Machine-learning estimates, not calculations

formula  theory  remark  work of separation W_sep [J/m2]
R-3m CuAlO2(01-12) on Fd-3m Co3O4(100)  surrogate r2SCAN+rVV10  -  1.76
Sr₂NI (101̄4) deposited on CsBr (110)  surrogate r2SCAN+rVV10  -  0.34
R-3m Ba3As2O8(01-12) on Pnnm PtO2(010)  surrogate r2SCAN+rVV10  -  1.14
Co₂MnSi (211) deposited on La₂BiO₂ (103)  surrogate r2SCAN+rVV10  -  1.84
ZrTe₂ (0001) deposited on IrO₂ (100)  surrogate r2SCAN+rVV10  -  0.44
rock salt-type NaF (110)–CuZn (110) interface  surrogate r2SCAN+rVV10  this method failed a lab check: a work of adhesion's change between two substrates  0.56
I4/mcm Nb5Si3(100) on Fm-3m TaC(100)  surrogate r2SCAN+rVV10  -  3
Cr₃C₂ (001) deposited on SrF₂ (110)  surrogate r2SCAN+rVV10  this method failed a lab check: work of separation  0.66